Values estimated by a neural network for materials that may not exist (not calculations).

ML-GW (G0W0 from HSE06) run on Ag2 Hg1 S1 Se3 Zr1 in Cm finished: estimated min. direct gap = 1.75 eV
ML-r2SCAN run on Mg1 O8 Sb2 Ti1 in Cmmm finished: estimated min. direct gap = 2.33 eV